Surrogate-model predictions

cubic YMg (100) covered by orthorhombic V6Si5 (010); estimated r²SCAN+rVV10; work of separation: 3.1 J/m²
orthorhombic TaB (010) covered by cubic PdAs2 (110); estimated r²SCAN+rVV10; work of separation: 3.6 J/m²
orthorhombic SrGd2O4 (001) covered by cubic Cu (110); estimated r²SCAN+rVV10 (remark: this method failed a lab check: work of separation); work of separation: 1.1 J/m²
Sr(111) on BaWO4(101) (scheelite structure); estimated r²SCAN+rVV10 (remark: this method failed a lab check: a work of adhesion's change between two substrates); work of separation: 0.7 J/m²
I4/mmm Y2BiO2(001) on Pm-3m LaZn(111); estimated r²SCAN+rVV10; work of separation: 2.1 J/m²
cubic C (111) covered by orthorhombic In4Te3 (010); estimated r²SCAN+rVV10; work of separation: 1.4 J/m²
orthorhombic NiSi (011) covered by cubic Fe (100); estimated r²SCAN+rVV10; work of separation: 3.6 J/m²
tetragonal TmOI (001) covered by orthorhombic MoO3 (100); estimated r²SCAN+rVV10; work of separation: 0.2 J/m²
spinel-type MgAl2O4 (001)/Os (0001) interface; estimated r²SCAN+rVV10 (remark: this method failed a lab check: a work of adhesion's change between two substrates); work of separation: 0.9 J/m²
P21/c As2S3(010) on Fm-3m K2Te(110); estimated r²SCAN+rVV10; work of separation: 0.4 J/m²
SiO2 (001) [I-42d] covered by cubic YZn (110); estimated r²SCAN+rVV10 (remark: this method failed a lab check: work of separation); work of separation: 2.7 J/m²
TiSi2 (001) [Fddd] covered by tetragonal MnPd (110); estimated r²SCAN+rVV10; work of separation: 3.3 J/m²
cubic CdSe (110) covered by cubic LiTl (100); estimated r²SCAN+rVV10 (remark: this method failed a lab check: work of separation); work of separation: 0.9 J/m²
Fd-3m HfMo2(100) on P21212 Pd7Se4(010); estimated r²SCAN+rVV10; work of separation: 4.4 J/m²
4H SiC (11-20) covered by cubic HfB12 (100); estimated r²SCAN+rVV10 (remark: this method failed a lab check: work of separation); work of separation: 3.9 J/m²
orthorhombic SrCaSi (001) covered by cubic ZrIr3 (111); estimated r²SCAN+rVV10 (remark: this method failed a lab check: work of separation); work of separation: 2.6 J/m²
rhombohedral ZnSnO3 (11-20) covered by orthorhombic Ta3S2 (010); estimated r²SCAN+rVV10 (remark: this method failed a lab check: work of separation); work of separation: 1.3 J/m²
cubic AlSb (110) covered by orthorhombic ScSi (010); estimated r²SCAN+rVV10 (remark: this method failed a lab check: work of separation); work of separation: 1.2 J/m²
tetragonal Bi2O2Te (101) covered by cubic ZrRh3 (100); estimated r²SCAN+rVV10 (remark: this method failed a lab check: work of separation); work of separation: 2.4 J/m²
Pbca HfO2(010) on R-3c CaCO3(10-14); estimated r²SCAN+rVV10; work of separation: 1.3 J/m²